Estimates from a network trained on simulations for materials that may not exist (not first-principles results).

With ML-r2SCAN+rVV10, we obtain for TaGe3Se8 (R-3m) an elastic shear modulus of 18.6 GPa.